Machine-learning estimates, not calculations

cubic ZrRu(111) on top of pyrite-type PdSb2(111) was studied in estimated r²SCAN+rVV10, where its work of separation (WoS) equals 3.8 J m-2.
Within estimated r²SCAN+rVV10, tetragonal TaMoN(001) on top of A15 Cr3Si(110) is found to have a work of separation (WoS) of 3.3 J m-2.
fcc Pt(100) on top of rhombohedral BiI3(01-12) was studied in estimated r²SCAN+rVV10 (remark: this method failed a lab check: work of separation), where its work of separation (WoS) equals 1.7 J m-2.
Within estimated r²SCAN+rVV10, hexagonal Sr(10-10) on top of TiSi2(001) [Fddd] is found to have a work of separation (WoS) of 1.6 J m-2.
Within estimated r²SCAN+rVV10, Ta(110) deposited on rock salt-structured NaCl(110) (remark: this method failed a lab check: a work of adhesion's change between two substrates) is found to have an interfacial cleavage energy of 0.7 J m-2.
Within estimated r²SCAN+rVV10, hexagonal SrAgP(0001) on top of trigonal BaMg2P2(0001) is found to have a work of separation (WoS) of 1.4 J m-2.
Within estimated r²SCAN+rVV10, rhombohedral LaCuO3(11-20) on top of TaN(10-11) [P-62m] is found to have a work of separation (WoS) of 4.3 J m-2.
Within estimated r²SCAN+rVV10, α-Ti3AlC2(0001) on top of hexagonal WC(10-11) is found to have a work of separation (WoS) of 4.9 J m-2.